Surrogate-model predictions

Task: estimate the ML-predicted HSE06 result for the H-Cl pair (Hᵢ–Clᵢ) in fluorite CaF₂ (remark: shallow levels aren't counted).
Answer: trap level Et − Ev (2+/1+) 1.85 eV

Task: estimate the estimated HSE06 result for Si on Ga's site next to interstitial Cl in wurtzite GaN in P63mc (remark: shallow levels aren't counted).
Answer: trap level Et − Ev (2+/1+) 1.83 eV

Q: What does surrogate r2SCAN give for diffusion of the Sn_Ta-v_Ta complex in WC-type NTa?
A: The migration barrier is 3.6 eV.

Q: What does estimated HSE06 give for the Lu-Lu pair (LuHf–LuHf) in HfO₂ in #29 (remark: shallow levels aren't counted)?
A: The trap level Et − Ev (1+/0) is 0.47 eV.